Neural-network predictions for possibly hypothetical materials:

With ML-r2SCAN0, we obtain for Ag3Li2O6Os in No. 12 an ε(0) of 17.6.

Calculations on the (010) surface of Be2VN3 in Cc with ML-r²SCAN yield a valence band maximum below the vacuum level of 5.70 eV.

Calculations on InNi3Te2 in No. 139 with ML-r²SCAN yield a G-modulus of 33.8 GPa.

Calculations on amorphous Ge10Te66Se24 with ML-r2SCAN+rVV10 (remark: a learned potential made the glass) yield a mass per unit volume of 5.29 g cm⁻³.

With ML-DD-RSH-CAM, we obtain for a sulfur interstitial in antimony sulfide in No. 2 (remark: further charges may be stable) a trap level Et − Ev (+/0) of 0.63 eV.

Calculations on a dilute solid solution of zirconium in manganese metal in No. 217 with ML-r²SCAN yield a heat of solution ΔH_sol from the pure element of -0.18 eV.

With ML-r2SCAN+rVV10, we obtain for amorphous As47Y30Ti23 (remark: a learned potential made the glass) a mass per unit volume of 5.18 g cm⁻³.

With ML-r2SCAN+rVV10, we obtain for Pt9Rb6Se16Sr2Zr in No. 2 an electron effective mass m* of 0.87 mₑ.

Calculations on the a-SiO2/a-HfO2 heterostructure with a ternary oxide interlayer of 50 cation% Cs and 50 cation% W with ML-r²SCAN (remark: a learned potential made the glass; this method failed a lab check; the HfO2 is largely crystalline) yield a threshold voltage shift ΔVth of -1.230 V.

Calculations on Ge32Si17Se39Te12 glass with ML-r2SCAN+D3 (remark: a learned potential made the glass) yield a form. energy of -0.11 eV per atom.

Calculations on Mg3Pd2 in No. 127 with ML-r²SCAN yield an estimated band gap of 0.00 eV.

With ML-r2SCAN+rVV10, we obtain for a two-layer Nb3Cl8 slab (remark: this method failed a lab check) a work of separation W_sep of 0.232 J m⁻².